| compound | symmetry | functional | result |
|---|---|---|---|
| MgAl2Cr10Ge2Se6 | I4/mmm | ML-DFT-HSE06 | estimated band gap E_g 0.00 eV |
| monoclinic NaTiNbSe4 | #8 | ML-r²SCAN+D4 | K_0 42.0 GPa |